{"formula": "Pt4Ag3Rh5", "sg": "P-3m1", "xc": "ML-r2SCAN meta-GGA", "shear modulus [GPa]": 82}
{"formula": "orthorhombic Ca₆Y₅Cu₃Pd₁₁", "sg": "Amm2", "xc": "ML-r2SCAN meta-GGA", "shear modulus [GPa]": 28.2}
{"formula": "AlP/In0.4375Ga0.5625P on InP(110)", "xc": "ML-HSE06 + spin-orbit coupling", "remark": "this method failed a lab check", "valence-band edge of AlP above that of In₀.₄₃₇₅Ga₀.₅₆₂₅P [eV]": -0.37}
{"formula": "rhombohedral InSe", "sg": "R3m", "case": "fluorine incorporated on the selenium sublattice (F_{Se})", "xc": "ML-r2SCAN+rVV10 with HSE06 band edges", "remark": "further charges may be stable", "trap level Et − Ev (+/0) [eV]": 0.87}
{"formula": "amorphous Ta₀.₆₆Te₀.₃₄O₂.₃₃", "xc": "ML-r2SCAN+rVV10", "remark": "a learned potential made the glass", "density ρ [g cm⁻³]": 6.80}
{"formula": "TeO2(OH)2", "sg": "Cmce", "xc": "ML-r2SCAN+rVV10", "remark": "without LO-TO splitting", "highest Γ-point phonon frequency [cm^-1]": 3326}
{"formula": "monoclinic Tl₃YAc₂S₆", "sg": "C2/m", "xc": "ML-r2SCAN+rVV10", "heat of formation [eV/atom]": -1.74}
{"formula": "orthorhombic disilicon dinitride oxide (100) covered by cubic barium fluoride (111), fit 3", "xc": "ML-r2SCAN+rVV10", "remark": "this method failed a lab check", "W_sep [J/m²]": 1.98}